crystal & method & remark & barrier height Φ_Bn [eV] \\
\hline
Rh2Sb deposited on Si(001), with segregated Al & ML-r2SCAN with HSE06 band edges & this method failed a lab check & 0.6 \\
TiOs on AlSb(001) & ML-r2SCAN with HSE06 band edges & this method failed a lab check & 1.1 \\
Nb3Ge deposited on 3C-SiC(001) & ML-r2SCAN with HSE06 band edges & this method failed a lab check & 0.4 \\
ErS deposited on SiGe(110) & ML-r2SCAN with HSE06 band edges & this method failed a lab check; 4f levels left out & 1.0 \\
NbCrN deposited on O-terminated diamond(110) & ML-r2SCAN with HSE06 band edges & this method failed a lab check & 3.3 \\
YRh deposited on AlN(000-1) & ML-r2SCAN with HSE06 band edges & this method failed a lab check & 2.7 \\
Ta3B4 deposited on ZnO(10-10) & ML-r2SCAN with HSE06 band edges & this method failed a lab check & 0.0 \\
ZrRu deposited on H-terminated diamond(110) & ML-r2SCAN with HSE06 band edges & this method failed a lab check & 4.4 \\
VPt3 on Cd2SeTe(001) & ML-r2SCAN with HSE06 band edges & this method failed a lab check & 0.2 \\
MoIr3 deposited on AlGaN2(10-10) & ML-r2SCAN with HSE06 band edges & this method failed a lab check & 2.1 \\
TiZn3 deposited on β-Ga2O3(010) & ML-r2SCAN with HSE06 band edges & this method failed a lab check & 0.2 \\
PdGe deposited on c-BN(001) & ML-r2SCAN with HSE06 band edges & this method failed a lab check & 3.3 \\
SrVO3 on Si(111), with segregated Ir & ML-r2SCAN with HSE06 band edges & this method failed a lab check & 0.4 \\
AuCu3 deposited on diamond(111) & ML-r2SCAN with HSE06 band edges & this method failed a lab check & 4.2 \\
HfMo2 deposited on GaN(0001) & ML-r2SCAN with HSE06 band edges & this method failed a lab check & 0.8 \\
NbS deposited on 6H-SiC(000-1) & ML-r2SCAN with HSE06 band edges & this method failed a lab check & 1.2 \\
V2AlC deposited on CdTe(110) & ML-r2SCAN with HSE06 band edges & this method failed a lab check & -0.1 \\
NbRh3 deposited on F-terminated diamond(110) & ML-r2SCAN with HSE06 band edges & this method failed a lab check & 1.0 \\
Nb3Te deposited on Ge(001) & ML-r2SCAN with HSE06 band edges & this method failed a lab check & 0.6 \\
TaRu deposited on In2AsP(110) & ML-r2SCAN with HSE06 band edges & this method failed a lab check & -0.1 \\
Ni2P deposited on diamond(001) & ML-r2SCAN with HSE06 band edges & this method failed a lab check & 4.6 \\
YB12 deposited on β-Ga2O3(100) & ML-r2SCAN with HSE06 band edges & this method failed a lab check & 0.2 \\
TiRu on ZnO(0001) & ML-r2SCAN with HSE06 band edges & this method failed a lab check & -0.7 \\
Mg2Au deposited on AlGaN2(0001) & ML-r2SCAN with HSE06 band edges & this method failed a lab check & 1.7 \\
Pt2Te3 deposited on F-terminated diamond(110) & ML-r2SCAN with HSE06 band edges & this method failed a lab check & 1.1 \\
Zr2Pd deposited on α-Ga2O3(0001) & ML-r2SCAN with HSE06 band edges & this method failed a lab check & 0.0 \\
RuB2 deposited on Si(110) & ML-r2SCAN with HSE06 band edges & this method failed a lab check & 0.6 \\
ZrAg on Ge(111) & ML-r2SCAN with HSE06 band edges & this method failed a lab check & 0.5 \\
ScPd deposited on diamond(001) & ML-r2SCAN with HSE06 band edges & this method failed a lab check & 4.3 \\
CuSe2 deposited on c-BN(001) & ML-r2SCAN with HSE06 band edges & this method failed a lab check & 3.6 \\
TaPt3 deposited on diamond(110) & ML-r2SCAN with HSE06 band edges & this method failed a lab check & 4.3 \\
ScRe2 on CdZnTe2(001) & ML-r2SCAN with HSE06 band edges & this method failed a lab check & 0.6 \\